Values estimated by a neural network for materials that may not exist

Within ML-r2SCAN, Mg3VGaRh3 (R-3c) is found to have a bulk modulus of 123 GPa.
TlMoReO₇ (#36) was studied in ML-r²SCAN+U, where its bulk modulus equals 31.2 GPa.